Machine-learning estimates, not calculations

cubic ScPd₃(110) on cubic ZrMo₂(110) was studied in estimated r2SCAN+rVV10, where its work per unit area to separate the interface into two free surfaces equals 4.6 J/m^2. face-centered cubic Pt(110) on tetragonal CuAu(001) was studied in estimated r2SCAN+rVV10, where its work per unit area to separate the interface into two free surfaces equals 4.1 J/m^2. Within estimated r2SCAN+rVV10, β-Co(100) on hexagonal Mg(0001) is found to have a work per unit area to separate the interface into two free surfaces of 2.7 J/m^2. Within estimated r2SCAN+rVV10, Cmcm ZrSi2(001) on R-3m CaCN2(01-12) (remark: this method failed a lab check: work of separation) is found to have a work per unit area to separate the interface into two free surfaces of 0.9 J/m^2. cubic RuSi(100) on cubic CeO₂(111) was studied in estimated r2SCAN+rVV10, where its work per unit area to separate the interface into two free surfaces equals 1.8 J/m^2. hexagonal SrCuAs(101̄0) on hexagonal BeO(101̄0) was studied in estimated r2SCAN+rVV10, where its work per unit area to separate the interface into two free surfaces equals 0.6 J/m^2. Within estimated r2SCAN+rVV10, rhombohedral PdCoO₂(0001) on SnSe(111) (Cmcm) (remark: this method failed a lab check: work of separation) is found to have a work per unit area to separate the interface into two free surfaces of 2.9 J/m^2. Within estimated r2SCAN+rVV10, Pm-3m ZrRu(111) on F-43m AlAs(111)A (remark: this method failed a lab check: work of separation) is found to have a work per unit area to separate the interface into two free surfaces of 3.5 J/m^2. Within estimated r2SCAN+rVV10, I4/m Hf5Te4(110) on P2/c ScTaO4(110) (remark: this method failed a lab check: work of separation) is found to have a work per unit area to separate the interface into two free surfaces of 1 J/m^2. Within estimated r2SCAN+rVV10, cubic SrTl(110) on orthorhombic LaRhO₃(001) (remark: this method failed a lab check: work of separation) is found to have a work per unit area to separate the interface into two free surfaces of 2.8 J/m^2. orthorhombic Pd₂B(110) on rutile-type RuO₂(100) was studied in estimated r2SCAN+rVV10, where its work per unit area to separate the interface into two free surfaces equals 1.3 J/m^2. tetragonal ZnSiAs₂(110) on yellow TlI(001) was studied in estimated r2SCAN+rVV10, where its work per unit area to separate the interface into two free surfaces equals 0.4 J/m^2. Within estimated r2SCAN+rVV10, Pt₃Sn(111) on top of IrO₂(101) (remark: this method has passed no lab check, and failed one on pairs that react) is found to have a reversible work per unit area to separate the interface into two free surfaces of 2.2 J/m^2. rhombohedral KSmS₂(101̄1) on tetragonal Cu₂ZnGeS₄(110) was studied in estimated r2SCAN+rVV10, where its work per unit area to separate the interface into two free surfaces equals 0.6 J/m^2. hexagonal YCu₅(101̄0) on cubic YPt₃(100) was studied in estimated r2SCAN+rVV10, where its work per unit area to separate the interface into two free surfaces equals 4.4 J/m^2. orthorhombic NiSi(001) on tetragonal CrO₂(100) was studied in estimated r2SCAN+rVV10, where its work per unit area to separate the interface into two free surfaces equals 2.4 J/m^2. trigonal Ti₂O(0001) on rhombohedral RbPrSe₂(101̄1) was studied in estimated r2SCAN+rVV10 (remark: this method failed a lab check: work of separation), where its work per unit area to separate the interface into two free surfaces equals 1.3 J/m^2. La(001) on PbWO4(001) (scheelite structure) was studied in estimated r2SCAN+rVV10 (remark: this method failed a lab check: a work of adhesion's change between two substrates), where its reversible work per unit area to separate the interface into two free surfaces equals 1.6 J/m^2. Within estimated r2SCAN+rVV10, trigonal Si₃N₄(101̄0) on orthorhombic BaSiN₂(010) is found to have a work per unit area to separate the interface into two free surfaces of 2.3 J/m^2. Within estimated r2SCAN+rVV10, Fm-3m VN(100) on C2/c SrAl4O7(001) (remark: this method failed a lab check: work of separation) is found to have a work per unit area to separate the interface into two free surfaces of 1.5 J/m^2. trigonal BiPO₄(101̄0) on cubic InSb(110) was studied in estimated r2SCAN+rVV10, where its work per unit area to separate the interface into two free surfaces equals 0.4 J/m^2. Within estimated r2SCAN+rVV10, orthorhombic NbB(010) on CuAu-type NbIr(110) is found to have a work per unit area to separate the interface into two free surfaces of 5.1 J/m^2. Within estimated r2SCAN+rVV10, Cu(001) on top of rutile-type GeO₂(101) (remark: this method failed a lab check: a work of adhesion's change between two substrates) is found to have a reversible work per unit area to separate the interface into two free surfaces of 1.7 J/m^2. Pm-3m TmIn3(110) on F-43m ScPtSb(110) was studied in estimated r2SCAN+rVV10 (remark: this method failed a lab check: work of separation), where its work per unit area to separate the interface into two free surfaces equals 2.3 J/m^2.